Values estimated by a neural network for materials that may not exist (not calculations)

Within ML-hybrid DFT (HSE06), Si on Zn's site in Zn8Se7S in F-43m (remark: further charges may be stable) is found to have a transition level above valence band (+1/0) of 1.8 eV. Within ML-r2SCAN with HSE06 band edges, Ba on Au's site in Au3CuGeS7 in P63 (remark: further charges may be stable) is found to have a transition level above valence band (+1/0) of 1.0 eV. Within ML-hybrid DFT (HSE06), an O vacancy defect (VO) in double perovskite Sr2LaBiO6 (remark: further charges may be stable) is found to have a transition level above valence band (+1/0) of 2.0 eV. Within ML-hybrid DFT (HSE06), interstitial Ni in Rb2Ni3Se4 in Fddd (remark: further charges may be stable) is found to have a transition level above valence band (+1/0) of 0.5 eV.